Within ML-DFT (r2SCAN), Sr₂FePt₄Zn₃ (#115) is found to have an elastic constant (C11) of 148 GPa.
GaV3O9 (C2/c) was studied in ML-DFT (r2SCAN), where its elastic constant (C11) equals 80 GPa.
Within ML-DFT (r2SCAN), Nb₂O₃ (#167) is found to have an elastic constant (C11) of 345 GPa.
Within ML-DFT (r2SCAN), Nb₁₆Ni₇PdRu₈ (#65) is found to have an elastic constant (C11) of 315 GPa.
HfThSnO5 (P-31m) was studied in ML-DFT (r2SCAN), where its elastic constant (C11) equals 228 GPa.
K₂SnNb₃O₉ (#25) was studied in ML-DFT (r2SCAN), where its elastic constant (C11) equals 314 GPa.
Within ML-DFT (r2SCAN), YSc₂AlS₆ (#146) is found to have an elastic constant (C11) of 141 GPa.
Within ML-DFT (r2SCAN), ScAgPb (P63mc) is found to have an elastic constant (C11) of 132 GPa.